Machine-learning estimates, not calculations

cubic V₃Sn(100) covered by monoclinic CoGe(100); ML-r2SCAN+rVV10; work per unit area to separate the interface into two free surfaces 4 J/m2
R3m InSe(0001) on I41/amd CaCrO4(101); ML-r2SCAN+rVV10; work per unit area to separate the interface into two free surfaces 0.3 J/m2